A fitted model's guesses for possibly hypothetical materials (not first-principles results)

When CoVO4 [P31m, #157] is calculated with ML-r²SCAN+U, the formation energy per atom is -1.8 eV per atom.
When a substitutional Sc impurity at the Mg site (Sc_Mg) in MgSiAsP [Cc, #9] (under the most favorable growth conditions for the defect) is calculated with ML-r²SCAN with HSE06 band edges (remark: further charges may be stable), the formation energy with the Fermi level at midgap is 1.4 eV.
When the CoIn2/Ge(001) interface is calculated with ML-r²SCAN with HSE06 band edges (remark: this method failed a lab check), the Schottky barrier Φn is 0.6 eV.
We ran ML-hybrid DFT (HSE06) on the (10-2) surface of BaMgMnF6 [C2/c] (from the bulk band edges) and found that its ionization potential (IP) is 6.4 eV.
We ran ML-r²SCAN+rVV10 with HSE06 band edges on Fe vacancy in RbFe2Se3 [Cmcm] (in the growth that favours it most) (remark: further charges may be stable) and found that its formation energy with the Fermi level at midgap is 1.1 eV.
When Zn3Ru5O15(O2) [P-1] is calculated with ML-DFT (r2SCAN), the formation energy per atom is -1.0 eV per atom.
We ran ML-r²SCAN+rVV10 with HSE06 band edges on a film of TiN(001) on NaCl(001) and found that its Schottky barrier Φn is 1.7 eV.
We ran ML-r²SCAN+rVV10 on amorphous germanium-antimony-tellurium (7 at.% Ge, 31 at.% Sb and 62 at.% Te) (remark: a learned potential made the glass) and found that its modulus of elasticity in tension is 21 GPa.
When a 4H SiC(11-20)/cubic ZnS(110) stack, coincidence cell 2 is calculated with ML-r²SCAN+rVV10 (remark: this method failed a lab check), the interface separation energy is 1.2 J m-2.
We ran ML-hybrid DFT (HSE06) on FeTeO3 [C2/c, #15] and found that its ion-clamped dielectric constant is 4.3.
When Zn2MnS3 [Cc] is calculated with ML-DFT (r2SCAN) (remark: without LO-TO splitting), the ω_max(Γ) is 325 1/cm.
When Ti3Cu4 on ZnTe(001) is calculated with ML-DFT (r2SCAN), the interface energy is 0.3 J m-2.
When NiCuSb [F-43m, #216] is calculated with ML-DFT-PBEsol, the bulk resistivity at room temperature is 6 μΩ-cm.
We ran ML-DD-r²SCANH with spin-orbit coupling on InK2TcO6 [P2_1/c, #14] and found that its estimated electronic band gap is 2.9 eV.
We ran ML-r²SCAN+U on CaAmB8O16 [C2/c, #15] and found that its valence-band hole effective mass is 10 m0.
When GdSnTaO6 [Pna2_1, #33] is calculated with ML-DFT (r2SCAN), the estimated electronic band gap is 4.2 eV.
We ran ML-DFT (r2SCAN) on a (111)-oriented surface of Hf3TiO2N4 [Ibca, #73] and found that its ionization potential (IP) is 5.5 eV.
We ran an ML model of a dielectric-dependent hybrid+SOC on the BaTi0.75Sn0.25O3/Pb0.5Ba0.5SnO3 heterojunction, strained to LaScO3 (001) (remark: this method failed a lab check) and found that its conduction band offset ΔEc (positive if lower in BaSn0.25Ti0.75O3) is -0.3 eV.
We ran ML-DFT (r2SCAN) on YB12 on 6H-SiC(000-1) and found that its interface energy is 1.6 J m-2.
We ran ML-r²SCAN+U, with HSE06's ε∞ on Ag2NiZrO4 [Pbcm] and found that its static dielectric constant is 14.
We ran ML-DFT (r2SCAN) on NaSrCrH6 [P3, #143] and found that its effective mass of electrons is 1.5 m0.
We ran ML-HSE06+SOC on In0.25Ga0.75As0.1875Sb0.8125/In0.9375Al0.0625As0.8125P0.1875 on InAs(001) (remark: this method failed a lab check) and found that its valence band offset ΔEv (positive if lower in In0.9375Al0.0625As0.8125P0.1875) is 0.6 eV.
We ran ML-DD-RSH-CAM on a substitutional La impurity at the Ba site (La_Ba) in BaSc2Si3O10 [P2_1/m, #11] (remark: further charges may be stable) and found that its (0/1+) donor level above the valence band is 7.0 eV.
When the GaAs/In0.375Al0.1875Ga0.4375As heterojunction, strained to GaAs (001) is calculated with ML-HSE06+SOC (remark: this method failed a lab check), the valence band offset ΔEv (positive if lower in In0.375Al0.1875Ga0.4375As) is 0.0 eV.
We ran ML-r²SCAN0 on YbNbO4 (ytterbium orthoniobate) [P2/c, #13] and found that its static dielectric constant is 17.
When amorphous Na75Pd25 oxide is calculated with ML-DFT (r2SCAN) (remark: a learned potential made the glass), the ε(0) is 10.
When crystalline RuTa on amorphous HfO2 with 4.5 O/nm² between them is calculated with ML-DFT (r2SCAN) (remark: a learned potential made the glass), the unrelaxed Wad is 3.2 J m-2.
We ran ML-DD-RSH-CAM on antisite Co on the vanadium sublattice (Co_V) in V4Co5As5 [I-4, #82] (remark: further charges may be stable) and found that its (1−/0) acceptor level above the valence band is 0.7 eV.
When a (101)-oriented surface of Y2RbAg [P2_1/m, #11] is calculated with ML-DFT (r2SCAN), the workfunction is 2.4 eV.
We ran ML-r²SCAN+rVV10, quasi-harmonic to first order on AlSiTe3 [P-31m, #162] and found that its mean linear thermal expansion coefficient at room temperature from r2SCAN is 11 10⁻⁶/K.
When Li2CaF4 [I4/mmm, #139] is calculated with ML-DD-r²SCANH with spin-orbit coupling, the estimated electronic band gap is 11.2 eV.
When the rhombohedral Bi3Se4(0001)/kesterite Cu2ZnSnS4(100) interface is calculated with ML-r²SCAN+rVV10 with HSE06 band edges (remark: this method failed a lab check), the Schottky barrier Φn is 0.3 eV.